This document contains no calculations or measurements, only machine-learned estimates of what each named method would give. Some random noise has been added.

ML-predicted r2SCAN | an extra Li atom between lattice sites at the boundary between Si(111) and a film of Pt2Si (ThH2 type) (remark: an idealized interface) | segregation energy (final minus initial energy as the dopant leaves the semiconductor interior for the best interface site) | -1.02 eV
According to ML-predicted r2SCAN, the segregation energy (best interface site versus semiconductor bulk, negative values favour pile-up) for the PtGe/Si(111) heterointerface hosting P at a site normally held by Si (remark: an idealized interface) equals -0.9 eV.
If ML-predicted HSE06 is used for F occupying one O site with an extra S atom between lattice sites as its nearest neighbour in orthorhombic Si2N2O, the resulting defect-pair binding energy (all species neutral, positive for attraction) is 4.7 eV.
For the TiAl(101)/LiCl(110) (rock salt structure) stack with H at a coverage of 0.19 ML between the layers (remark: this method failed a lab check: a work of adhesion's change between two substrates), ML-predicted r2SCAN+rVV10 gives the relaxed work of adhesion as about 0.66 J/m2.
For reference, the ML-predicted HSE06 binding energy (energy released when two neutral defects form a neutral pair) for substitutional Cr on the Ga site adjacent to Cr occupying one Zn site in InGaZnO4 (P2/m) is about 0.0 eV.
ML-predicted r2SCAN puts the relaxed work of separation for wurtzite-type ZnO(10-10) coated with W(110), with 7.0e14 H atoms per square centimetre at the boundary (remark: not checked against measurements) at 1.1 J/m².
Modelling a single Ni atom replacing Ge in the first coordination shell of Y at a site normally held by Ge in germanium with ML-predicted HSE06, one finds that the defect-pair binding energy (all species neutral, positive for attraction) is 1.9 eV.
The ML-predicted HSE06 prediction for the pair binding energy of an extra C atom between lattice sites adjacent to Zn substituting for Ge in SiGe, ordered as zinc blende (the real alloy is random) (remark: all defects neutral) is about 1.99 eV.
Entry for the Rh(001)/MoN(10-11) (δ-MoN structure) stack with 1.0e15 Cl atoms per square centimetre between the layers (remark: not checked against measurements): ML-predicted r2SCAN separation energy per unit area (after relaxation, impurity kept on the side that minimizes the energy) = 1.1 J/m².
ML-predicted r2SCAN predicts the best-site segregation energy for the Mo/Ge(110) interface with a single Co interstitial (remark: an idealized interface) to be about -2.7 eV.
Entry for MoN(0001) (δ-MoN structure) coated with In(101), with 0.85 ML of B at the boundary (remark: this method has passed no lab check, and failed one on pairs that react): ML-predicted r2SCAN+rVV10 relaxed separation work = 0.8 J/m2.
As for crystalline InGaZnO4, with Ga and Zn ordered in rows containing one Ba atom in place of a host Zn atom and a vacancy on the Ga sublattice as nearest neighbours, the pair binding energy (neutral charge states, negative if unbound) with ML-predicted HSE06 comes out at 2.5 eV.
ML-predicted HSE06 | substitutional Ag and the Li interstitial on neighbouring sites in silicon | neutral-pair binding energy | 1.41 eV
The ML-predicted r2SCAN value of the segregation energy for Te on the Si sublattice at the interface between La5Si3 and Si(001) (remark: an idealized interface) is -2.95 eV.
The binding energy (drop in energy from two distant neutral defects to one neutral pair) that ML-predicted HSE06 assigns to the nearest-neighbour configuration of Zn at a site normally held by Ga and an extra S atom between lattice sites in zinc-blende GaP is 0.9 eV.
If ML-predicted r2SCAN+rVV10 is used for an overlayer of In(101) on La2SiO5(-101) (X1 oxyorthosilicate structure) with O impurities at 9.0e14 cm⁻² at the buried interface (remark: this method failed a lab check: a work of adhesion's change between two substrates), the resulting relaxed work of separation is 1.11 J/m2.
